Wherever a method is named below, the value is a machine-learned estimate of what it would give, not a calculation or measurement. Some random noise has been added.

The estimated r2SCAN result for the work of separation (relaxed separated slabs minus the joined interface, per unit area, with the impurity on its preferred side) of the Ru(0001)/BaO-ended BaSnO3(001) (cubic perovskite structure) interface after the addition of O at a dose of 9.8e14 cm^-2 (remark: not checked against measurements) is 0.0 J/m².
Method: estimated r2SCAN; property: work of separation after relaxation; structure: Si2N2O(110) (sinoite structure) covered first with Cl at 13.2 atoms per nm² and then with Co(0001) (remark: not checked against measurements); value: 1.0 J/m2.
Entry for CuZn(110) deposited over O at a coverage of 0.56 ML on CuAl2-type Ni2B(101) (remark: this method has passed no lab check, and failed one on pairs that react): estimated r2SCAN+rVV10 work of separation after relaxation = about 1.34 J/m2.
The estimated r2SCAN+rVV10 data give the impurity-modified work of separation for anti-CdI2-type Ta2C(01-11) covered first with a sheet density of 4.1e14 N atoms per cm² and then with Sb(0001) (remark: this method has passed no lab check, and failed one on pairs that react) as 0.46 J/m².
The estimated r2SCAN relaxed interfacial work of separation for a film of Mg(0001) on Ti2N(111) (anti-rutile structure) with Cr at a dose of 3.9e14 cm^-2 at the interface (remark: not checked against measurements) is 1.92 J/m².
For a film of Cu(111) on FeSi-type RhSi(001) with Cl impurities at 4.6e14 cm⁻² at the interface (remark: this method has passed no lab check, and failed one on pairs that react), estimated r2SCAN+rVV10 gives the relaxed work of separation (cost per unit area of detaching the film, with the impurity on the more favourable face) as 0.56 J/m².
Evaluating the relaxed adhesion energy (work per area to split the interface, minimized over which surface keeps the impurity) for Ga(010) on rhombohedral trifluoride-type AlF3(10-10) with 0.42 ML of F where the two meet (remark: not checked against measurements) with estimated r2SCAN gives about 0.14 J/m2.
What does estimated r2SCAN+rVV10 give for the relaxed separation energy per unit area of an overlayer of Rh(001) on Ti2N(111) (anti-rutile structure) with 2.3 atoms/nm² of P at the buried interface (remark: this method has passed no lab check, and failed one on pairs that react)? 3.87 J/m2.
Result for an interface holding Cl at an areal density of 5.3 nm^-2 between Sn(100) and C49-type TiSi2(001) (remark: not checked against measurements), estimated r2SCAN level, interfacial work of separation (both surfaces relaxed, impurity retained by the one that binds it more strongly): 0.3 J/m2.
Within estimated r2SCAN+rVV10, the work of separation (relaxed separated slabs minus the joined interface, per unit area, with the impurity on its preferred side) for the interface between Cr(110) and Zr-ended 211 MAX-type Zr2SnC(0001) containing 9.2 atoms/nm² of S (remark: this method has passed no lab check, and failed one on pairs that react) comes to 2.70 J/m2.
Turning to a film of NiAl(110) on TiC(110) (rock salt structure) with 5.0e14 atoms/cm² of H at the interface (remark: not checked against measurements), the estimated r2SCAN relaxed interfacial work of separation amounts to 2.4 J/m².
The estimated r2SCAN number for the relaxed film-substrate work of separation of the Rh(111)/Si-ended La2SiO5(010) (X1 oxyorthosilicate structure) boundary decorated with 12.9 F atoms per square nanometre (remark: not checked against measurements) is 1.1 J/m2.
Result for a layer of Ni(001) on a substrate of HfO2(101) (tetragonal zirconia structure) with C at a dose of 7.8e14 cm^-2 sandwiched between them (remark: not checked against measurements), estimated r2SCAN level, work of separation (relaxed separated slabs minus the joined interface, per unit area, with the impurity on its preferred side): about 0.56 J/m².
Note on the K(110)/TiC(110) (rock salt structure) junction incorporating S at a coverage of 1.50 ML (remark: this method has passed no lab check, and failed one on pairs that react): relaxed interfacial work of separation with estimated r2SCAN+rVV10 is 1.5 J/m².
For a system consisting of the In(101)/sinoite-type Si2N2O(010) junction incorporating 3.5 atoms/nm² of C (remark: not checked against measurements), the estimated r2SCAN relaxed work of separation (cost per unit area of detaching the film, with the impurity on the more favourable face) is 1.23 J/m2.
Going by estimated r2SCAN, the relaxed work of separation (impurity left on the energetically preferred surface) for the Ir(111)-on-Ni2B(101) (CuAl2 structure) interface carrying Al impurities at 5.2e14 cm⁻² (remark: not checked against measurements) should be 3.14 J/m².
If you need the relaxed work of adhesion for the Rh(001)/ZnAl2O4(001) (spinel structure) stack with F impurities at 9.2e14 cm⁻² between the layers (remark: not checked against measurements), estimated r2SCAN gives 0.4 J/m2.
